These calculated values have been blurred a little, so none is exact

approximate r2SCAN gives W(i) diffusion in hexagonal lanthanum oxide (P-3m1) (2+ charge state) a migration barrier in the (0 0 1) plane of 1.61 eV.